Learned estimates of DFT results (not first-principles results):

Q: What does ML-BEEF-vdW, on RPBE's structures give for a (301)-oriented surface of Ni8Ge in I4/mmm?
A: The adsorption energy of H by BEEF-vdW is -0.52 eV.

Q: What does ML-r2SCAN+rVV10 give for TiN2O7 in C2/c?
A: The formation energy is -1.17 eV/atom.

Task: estimate the ML-r²SCAN result for KTbNb4O12 in P21.
Answer: static dielectric constant 44.7

Q: What does ML-r2SCAN+rVV10 give for the WSSe monolayer (S side down)/Mg(0001) interface?
A: The unrelaxed work of separation is 0.53 J/m².

Q: What does ML-r²SCAN give for a dilute Au solute in Ir in Fm-3m?
A: The heat of solution from its element is 1.44 eV.

Task: estimate the ML-r²SCAN result for a (201)-oriented surface of CaLaAg2O4 in P4/mmm.
Answer: work function 3.92 eV

Task: estimate the ML-r2SCAN with HSE06 band edges result for a missing arsenic atom in CsPaAs2 in P-3m1 (remark: further charges may be stable).
Answer: transition level above valence band (0/-1) 1.55 eV

Task: estimate the ML-r²SCAN result for a (20-23)-oriented surface of PbMnO3 (lead manganite) in P63/mmc.
Answer: ionization potential 5.19 eV

Task: estimate the ML-r2SCAN with HSE06's shift result for Zr16.4Hf13.9Ba11.8O29N29 glass (remark: a learned potential made the glass; this method failed a lab check).
Answer: predicted Tauc gap 3.06 eV

Task: estimate the ML-HSE06 result for Mn on Sn's site in Ca6SnO8 in Fm-3m (remark: further charges may be stable).
Answer: transition level above valence band (0/-1) 2.98 eV

Q: What does ML-r²SCAN give for Ta24.9Al3Lu2.1O70 glass (remark: a learned potential made the glass)?
A: The static dielectric constant is 16.5.

Q: What does ML-r2SCAN+rVV10 give for amorphous Mg54B28Na18 oxide (remark: a learned potential made the glass)?
A: The Young's modulus is 81 GPa.

Task: estimate the ML-r²SCAN result for amorphous Se59La34Mg7 oxynitride with 34% N (remark: a learned potential made the glass).
Answer: predicted gap with tail states 2.51 eV

Q: What does ML-r²SCAN give for Ti14.4Hf8.9Zr6.6Ta3O67.2 glass (remark: a learned potential made the glass)?
A: The static dielectric constant is 23.9.

Task: estimate the ML-r²SCAN result for Zr5SnSb2Au9 in P63mc.
Answer: shear modulus 36.8 GPa

Task: estimate the ML-r²SCAN result for amorphous As46Sr34La12Mg8 oxide (remark: a learned potential made the glass).
Answer: predicted gap with tail states 3.72 eV